Task: estimate the ML-DFT-r2SCAN result for ordered Sc$_{3}$As$_{0.5}$P$_{1.5}$ in #11.
Answer: predicted energy gap 0.00 eV

Q: What does ML-r2SCANh give for Cr$_{2}$GaFe$_{4}$O$_{8}$ in #10?
A: The predicted energy gap is 1.38 eV.

Task: estimate the ML-DFT-r2SCAN result for Lu$_{2}$Zr$_{2}$Li$_{2}$O in #139.
Answer: predicted energy gap 0.00 eV

Q: What does ML-DFT-r2SCAN give for ScCoRu$_{2}$C in #123?
A: The predicted energy gap is 0.00 eV.